- MnSr$_2$BaS$_4$ [Cmcm]: ML-r²SCAN+rVV10 estimated a$_V$ (lowest direct gap) 2.46 eV
- Ca$_4$Co$_3$O$_{10}$B [P2$_1$/c]: ML-r²SCAN+U estimated a$_V$ (lowest direct gap) -0.45 eV
- Ca$_2$SiO$_4$ [Fddd]: ML-r2SCAN meta-GGA estimated a$_V$ (lowest direct gap) -4.66 eV
- Ga2(HPO3)3 [P63/m]: ML-r2SCAN meta-GGA estimated a$_V$ (lowest direct gap) -3.17 eV
- CdCl$_2$ [P$\bar{3}$m1]: ML-r²SCAN+rVV10 estimated a$_V$ (lowest direct gap) 0.00 eV
- ScBe6FeN6 [Cmcm]: ML-r2SCAN meta-GGA estimated a$_V$ (lowest direct gap) 1.12 eV
- Mg24Ni7CoO32 [Pm-3m]: ML-r2SCAN meta-GGA estimated a$_V$ (lowest direct gap) 0.13 eV
- SrSeO4 [Cmce]: ML-r2SCAN meta-GGA estimated a$_V$ (lowest direct gap) -2.29 eV
- Bi$_6$CeO$_{12}$ [P1]: ML-r2SCAN meta-GGA estimated a$_V$ (lowest direct gap) 0.74 eV
- Si$_6$B$_3$As$_7$W [P$\bar{1}$]: ML-r2SCAN meta-GGA estimated a$_V$ (lowest direct gap) 0.72 eV
- SnZnMg$_2$F$_8$ [Cmmm]: ML-r2SCAN meta-GGA estimated a$_V$ (lowest direct gap) 1.47 eV
- PtVO$_2$F$_2$ [P$\bar{1}$]: ML-r2SCAN meta-GGA estimated a$_V$ (lowest direct gap) 0.06 eV
- NbTa$_2$Ti$_4$Al$_3$O$_{20}$ [Pnc2]: ML-r2SCAN meta-GGA estimated a$_V$ (lowest direct gap) -0.99 eV
- ordered Ba$_{0.5}$Ca$_{1.5}$BeSe$_3$ [P2$_1$/c]: ML-r²SCAN+rVV10 estimated a$_V$ (lowest direct gap) 2.18 eV
- glaserite-type Rb3Lu(PO4)2: ML-r2SCAN meta-GGA estimated a$_V$ (lowest direct gap) -5.99 eV
- GeZn$_2$B$_2$O$_6$ [Pccn]: ML-r2SCAN meta-GGA estimated a$_V$ (lowest direct gap) 0.52 eV